Estimates for ideal, clean interfaces

At the ML-r2SCAN+rVV10 level, BaTe₂(112) [I4/mcm] covered by Ca₂GeO₄(100) [Pnma] shows a work of separation of 1.04 J/m².
At the ML-r2SCAN+rVV10 level, Cr₃C₂(001) [Pnma] covered by Pt(110) [Fm3̄m] shows a work of separation of 4.99 J/m².
According to ML-r2SCAN+rVV10, RuP₂(001) [Pnnm] covered by WC(112̄0) [P6̄m2] (remark: this method failed a lab check: work of separation) has a work of separation of 4.42 J/m².
At the ML-r2SCAN+rVV10 level, Mg(0001) [P6₃/mmc] covered by TaN(101̄0) [P6̄2m] shows a work of separation of 2.86 J/m².
According to ML-r2SCAN+rVV10, TaN(100) [Fm3̄m] covered by TbAs(100) [Fm3̄m] has a work of separation of 1.51 J/m².
According to ML-r2SCAN+rVV10, ZnGeO₃(0001) [R3̄] covered by SrSn₂As₂(0001) [R3̄m] (remark: this method failed a lab check: work of separation) has a work of separation of 0.47 J/m².
At the ML-r2SCAN+rVV10 level, ZnGa₂Te₄(100) [I4̄] covered by VB(010) [Cmcm] (remark: this method failed a lab check: work of separation) shows a work of separation of 2.29 J/m².
At the ML-r2SCAN+rVV10 level, Pt₃Si(110) [C2/m] covered by MoO₂(101̄) [P2₁/c] shows a work of separation of 1.85 J/m².
According to ML-r2SCAN+rVV10, BeF₂(101̄0) [P3₁21] covered by W(111) [Im3̄m] (remark: this method failed a lab check: work of separation) has a work of separation of 0.84 J/m².
At the ML-r2SCAN+rVV10 level, SrZn₂As₂(101̄1) [P3̄m1] covered by CuInS₂(101) [I4̄2d] shows a work of separation of 0.6 J/m².
According to ML-r2SCAN+rVV10, GeSe(100) [Pnma] covered by RbTmO₂(101̄4) [R3̄m] has a work of separation of 0.63 J/m².
According to ML-r2SCAN+rVV10, P42/mnm TaO2(100) on R-3m RbSmS2(10-14) (remark: this method failed a lab check: work of separation) has a work of separation of 0.62 J/m².
At the ML-r2SCAN+rVV10 level, Sc₃InN(111) [Pm3̄m] covered by ScPd₃(111) [Pm3̄m] shows a work of separation of 3.41 J/m².
At the ML-r2SCAN+rVV10 level, R-3m Ti5Al2C3(0001) on P6322 SrTa4O11(10-12) (remark: this method failed a lab check: work of separation) shows a work of separation of 2.97 J/m².
At the ML-r2SCAN+rVV10 level, CuInO₂(011̄2) [R3̄m] covered by TiW(100) [Fd3̄m] [bcc (100)] (remark: this method failed a lab check: work of separation) shows a work of separation of 2.86 J/m².
According to ML-r2SCAN+rVV10, YB₁₂(100) [Fm3̄m] covered by VRh₃(100) [Pm3̄m] has a work of separation of 6.13 J/m².
At the ML-r2SCAN+rVV10 level, Pa-3 PdSb2(111) on P6/mmm ScB2(0001) shows a work of separation of 2.95 J/m².
According to ML-r2SCAN+rVV10, Ti₂N(110) [P4₂/mnm] covered by NbB(001) [Cmcm] has a work of separation of 4.5 J/m².
According to ML-r2SCAN+rVV10, Pt₂Ge₃(100) [Pnma] covered by FeRh(100) [Pm3̄m] has a work of separation of 3.49 J/m².
According to ML-r2SCAN+rVV10, ZrO₂(100) [P4₂/nmc] covered by LuMg(111) [Pm3̄m] (remark: this method failed a lab check: work of separation) has a work of separation of 1.97 J/m².
At the ML-r2SCAN+rVV10 level, In₄Se₃(100) [Pnnm] covered by YCu₅(101̄0) [P6/mmm] (remark: this method failed a lab check: work of separation) shows a work of separation of 2.21 J/m².
At the ML-r2SCAN+rVV10 level, I41md TaP(101) on I4/mmm Na2HgO2(001) (remark: this method failed a lab check: work of separation) shows a work of separation of 1.2 J/m².
At the ML-r2SCAN+rVV10 level, BaAg₅(0001) [P6/mmm] covered by Pt₂B(0001) [P6₃/mmc] shows a work of separation of 2.8 J/m².
At the ML-r2SCAN+rVV10 level, ScVO₄(101) [I4₁/amd] covered by Ti(101̄1) [P6₃/mmc] (remark: this method failed a lab check: work of separation) shows a work of separation of 3.68 J/m².